Estimates from a network trained on simulations for materials that may not exist (not calculations)

| compound | space group | theory | clamped-ion permittivity ε_∞ computed with the r2SCAN functional |
|---|---|---|---|
| Na3Ba2US6 | C2/m | ML-r2SCAN | 4.53 |